Estimates, from a fitted model

For each compound: ML-estimated average volume per atom [Å³]; ML-estimated thermal conductivity [W/mK]; ML-estimated Debye temperature [K]; ML-estimated fusion temperature [kelvin]; ML-estimated bulk modulus [GPa]
LiLaH2S2O9: 11.66, 2.0, 400, 917, 54
SrTb2: 38.8, 6.2, 148, 1163, 24.1
TiTl2O3: 18.49, 1.5, 184, 1000, 30.1
LaCuSe0.05Te0.95S: 23.4, 1.1, 254, 1552, 65
Dy3Se4ClO12: 16.37, 1.6, 283, 1269, 49.5
YbAl3Cu3O9: 9.70, 4.5, 591, 1753, 190
Ca2Tb3Sb3O14: 12.89, 2.0, 485, 2037, 154
CaN3C2H2Br: 13.47, 2.5, 301, 788, 29.0
K2MgCrF7 (Imma): 13.88, 2.1, 452, 1351, 63
H13BiB4I5SN: 17.83, 1.1, 148, 517, 11.4
KYH2CO5: 11.74, 1.5, 386, 1064, 51
B22H12S: 9.16, 10, 583, 846, 30.4
C14H24MnN2O15V4: 9.98, 2.2, 349, 581, 22.6
Ba2Br2Cu2O6S (P2_1/c): 18.20, 1.6, 242, 1195, 42.1
Li0.8Cs0.2F: 12.94, 1.7, 372, 941, 38.6
Rb4SC3O11: 16.12, 1.0, 252, 869, 26.4
RbGdTe2: 37.5, 1.4, 170, 1543, 28.1
CdGaSiH: 17.74, 4.5, 296, 649, 51
GdH7C2SeO8: 10.11, 1.6, 321, 654, 40.6
Mn2AsPt3IO7: 15.10, 3.4, 272, 1419, 97
NaNiPO4: 11.08, 3.8, 557, 1481, 79
HoAl7Pd3: 16.38, 28, 416, 1549, 120
Zr6Mg23P: 22.4, 10, 352, 1083, 55
HoH10Rb2Cl3O3: 14.90, 0.9, 231, 584, 16.8
Ta3O5: 12.00, 4.8, 424, 2358, 215
Ce5W3Cl: 25.6, 1.5, 158, 1307, 58
Li3Hf2Na3O7 (Pbcn): 11.87, 2.6, 471, 1570, 79
Sc6S7: 18.27, 26, 477, 2341, 98
Mg2SnSe4: 25.0, 1.3, 243, 1243, 42.9
Ni2YIn: 17.39, 24, 288, 1468, 100
K3Al3Sb4: 32.0, 2.2, 195, 1044, 26.2
SmCu0.99Co0.01O2: 16.40, 4.3, 303, 2046, 118